Machine-learning estimates, not calculations

Within ML-predicted r²SCAN+rVV10, HfB2(0001)/Cs2GeF6(111) (remark: this method failed a lab check: work of separation) is found to have a work of separation of 2.03 J/m².

NiSi(001)/CoAl(111) was studied in ML-predicted r²SCAN+rVV10, where its work of separation equals 4.72 J/m².

Within ML-predicted r²SCAN+rVV10, an Ag(111)/ZrSi2(001) (C49 type) stack (remark: this method has passed no lab check, and failed one on pairs that react) is found to have a work of separation of 2.01 J/m².

Pt3Ge(211)/B13C2(01-15) was studied in ML-predicted r²SCAN+rVV10, where its work of separation equals 3.68 J/m².

Within ML-predicted r²SCAN+rVV10, VB(010)/BaZnO2(01-12) (remark: this method failed a lab check: work of separation) is found to have a work of separation of 2.39 J/m².

PtGe2(010)/Ti3AlC(100) was studied in ML-predicted r²SCAN+rVV10, where its work of separation equals 2.87 J/m².

LaSn3(110)/tetragonal BaTiO3(100) was studied in ML-predicted r²SCAN+rVV10 (remark: this method failed a lab check: work of separation), where its work of separation equals 1.41 J/m².

Within ML-predicted r²SCAN+rVV10, Cu3Sn(100)/NbB2(0001) is found to have a work of separation of 3.73 J/m².

Within ML-predicted r²SCAN+rVV10, HfRu(100)/monoclinic HfZrO4(001) [ferroelectric hafnia (100)] (remark: this method failed a lab check: work of separation) is found to have a work of separation of 2.83 J/m².

Within ML-predicted r²SCAN+rVV10, a Sb(0001)/KBr(001) (rock salt type) stack (remark: this method failed a lab check: a work of adhesion's change between two substrates) is found to have a work of separation of 0.21 J/m².

P-3m1 Co2AlSi2(0001) on Pm-3n Nb3Sn(111) was studied in ML-predicted r²SCAN+rVV10, where its work of separation equals 3.76 J/m².

Within ML-predicted r²SCAN+rVV10, Rb2Se3(010)/CaO(100) is found to have a work of separation of 0.41 J/m².

Within ML-predicted r²SCAN+rVV10, TaC(100)/NaMgAs(001) (remark: this method failed a lab check: work of separation) is found to have a work of separation of 0.56 J/m².

Ni3Se2(10-11)/NbSb2(20-1) was studied in ML-predicted r²SCAN+rVV10, where its work of separation equals 0.91 J/m².

Within ML-predicted r²SCAN+rVV10, V3B4(001)/VN(100) is found to have a work of separation of 5.99 J/m².

a CuPd(110)/Ni2B(112) (CuAl2 type) stack was studied in ML-predicted r²SCAN+rVV10 (remark: this method has passed no lab check, and failed one on pairs that react), where its work of separation equals 3.85 J/m².

Within ML-predicted r²SCAN+rVV10, P63/mmc TiSe(10-10) on R-3m Sr3V2O8(0001) (remark: this method failed a lab check: work of separation) is found to have a work of separation of 0.26 J/m².

bcc W(110)/HgIn(01-12) was studied in ML-predicted r²SCAN+rVV10, where its work of separation equals 2.66 J/m².

Co2FeSi(111)/NbP(001) was studied in ML-predicted r²SCAN+rVV10, where its work of separation equals 4.68 J/m².

Within ML-predicted r²SCAN+rVV10, Ca(100)/NaN3(01-12) (remark: this method failed a lab check: work of separation) is found to have a work of separation of 0.55 J/m².

Within ML-predicted r²SCAN+rVV10, Fddd Sc2S3(001) on Immm CsS(101) is found to have a work of separation of 0.87 J/m².

Within ML-predicted r²SCAN+rVV10, Pm-3m Ca3SnO(100) on Pm-3m CsCl(110) is found to have a work of separation of 0.39 J/m².

Within ML-predicted r²SCAN+rVV10, HoRh(110)/VIr3(110) is found to have a work of separation of 4.3 J/m².

TiB2(10-11)/Ni2In3(01-11) was studied in ML-predicted r²SCAN+rVV10, where its work of separation equals 2.3 J/m².